Estimates, from a fitted model

# ML-estimated band-gap energy [eV]; ML-estimated highest phonon frequency [meV]; ML-estimated point of fusion [kelvin]
Eu1.98Sr0.02ZnGe2S6O 2.4, 72, 1317
Ge2O2Sb2Se3 1.4, 76, 844
Ba0.7Sr0.3HgGeSe4 2.3, 38, 1108
Rb6In12Sn3As2Se24 1.8, 31, 1003
V2Pb4Te6O21 3.0, 110, 1022
Rb2Cu2GeS4 (P42/mcm) 2.6, 49, 1154
K3Mn2Ge3As3Se19 1.7, 40, 787
Ho2TmFe3O9 1.9, 83, 1951
LiY3(ClO2)2 6.0, 76, 1867
Ag0.3Na0.7IO4 2.6, 100, 638
Ba3Ga4Hf2P10 0.75, 48, 1667
EuTmNaS3 2.2, 33, 1686
Tl3V2FeSe11 0.8, 45, 862
K2Ag2Ge2Se6 1.9, 37, 821
TlAsO2 2.8, 87, 763
Ba3Nb2CdO9 3.7, 100, 1984
Rb2Mn3C12O18 3.7, 220, 833
Rb3Ga3Si7Se20 2.7, 61, 1013
NaRb0.4Cs0.6Cr2O7 (P21/c) 2.2, 120, 765
TlSnF3 3.8, 51, 542
Ge2Sb2SSe4 1.1, 35, 824
RbK2P 1.1, 20, 878
LiMn1.77Ti0.23O4 (Fd-3m) 1.3, 82, 1577
K3TmAs2S8 2.3, 58, 943